| formula | symmetry | functional | me* [m0] |
|---|---|---|---|
| Zn3SbOsBr6Cl | R3m, no. 160 | ML-r2SCAN+rVV10 | 0.6 |
| YAuS2 | R-3m, no. 166 | ML-r2SCAN+rVV10 | 0.5 |
| Ag2WBr6 | Cm, no. 8 | ML-r2SCAN+U+rVV10 | 3 |
| C15H24N2O4 | P1, no. 1 | ML-r2SCAN+rVV10 | 9 |
| Cs3Bi(PO4)2 | P-3m1, no. 164 | ML-r²SCAN | 0.7 |
| Gd3Sc5O12 | Ia-3d, no. 230 | ML-r²SCAN | 1.2 |
| LiSc4AuO8 | Cmmm | ML-r²SCAN | 1.3 |
| BaBi2S4 | P-6, no. 174 | ML-r2SCAN+rVV10 | 0.4 |
| CaMn3F8 | R-3m, no. 166 | ML-r2SCAN+U+rVV10 | 0.6 |
| Cd4SeS3 | Pmn21, no. 31 | ML-r²SCAN | 0.15 |
| LaInSe3 | C2/m, no. 12 | ML-r2SCAN+rVV10 | 0.5 |
| Li2O2 | Cmce, no. 64 | ML-r²SCAN | 1.1 |